Estimates for ideal, clean interfaces

compound; theory; remark; work of separation [J/m²]
hexagonal Hf(0001) covered by hexagonal NbSi₂(0001); estimated r2SCAN+rVV10; -; 4.42
Fm-3m K2O(111) on I-42d CuPN2(100); estimated r2SCAN+rVV10; -; 1.56
cubic VH₂(110) covered by monoclinic Cu₆Sn₅(100); estimated r2SCAN+rVV10; -; 1.76
hexagonal InGaO₃(112̄0) covered by cubic NdSe(100); estimated r2SCAN+rVV10; this method failed a lab check: work of separation; 2.31
P63/mmc V2AlC(10-10) on Pnma BiF3(010); estimated r2SCAN+rVV10; this method failed a lab check: work of separation; 0.81
cubic Fe(110) covered by TaN(101̄0) [P6̄m2]; estimated r2SCAN+rVV10; -; 3.34
rhombohedral UO₂F₂(0001) covered by rhombohedral Ga₂O₃(0001); estimated r2SCAN+rVV10; -; 0.38
monoclinic Sr₂B₂O₅(001) covered by cubic Si(110); estimated r2SCAN+rVV10; -; 1.25
Pm-3m YbHg(100) on R-3m BaTiF6(01-12); estimated r2SCAN+rVV10; this method failed a lab check: work of separation; 1.43
hexagonal AlN(112̄0) covered by orthorhombic SrCaSn(100); estimated r2SCAN+rVV10; -; 1.05
cubic Co(111) covered by orthorhombic Pd₇Se₄(010); estimated r2SCAN+rVV10; -; 2.65
orthorhombic Rh₂S₃(100) covered by orthorhombic Al₄CO₄(010); estimated r2SCAN+rVV10; -; 0.92
orthorhombic AgCuS(010) covered by tetragonal Zr₃Te(100); estimated r2SCAN+rVV10; this method failed a lab check: work of separation; 2.44
Ti-ended Mn5Si3-structured Ti₅Si₃(101̄1) covered by Cd(0001); estimated r2SCAN+rVV10; this method has passed no lab check, and failed one on pairs that react; 2.12
triclinic CaGe₂O₅(010) covered by cubic Co(111); estimated r2SCAN+rVV10; this method failed a lab check: work of separation; 1.44
F-43m InP(100) on I4/mcm Ba3TiS5(001); estimated r2SCAN+rVV10; -; 0.97